Estimated by a model fitted to DFT

formula, symmetry, case, theory, result
SiC, P63mc, "Ta(C) diffusing via V(C) carrying total charge 0, 4H", ML-predicted r2SCAN, kinetic barrier to long-range diffusion 4.9 eV
ZnS, -, "interstitial Ta atom [+1], zinc-blende", ML-r2SCAN, energy barrier for diffusion (excluding formation) 1.12 eV
tetragonal ZrO2, -, Co on interstitial sites carrying total charge 0, ML-estimated r2SCAN, migration enthalpy 1.58 eV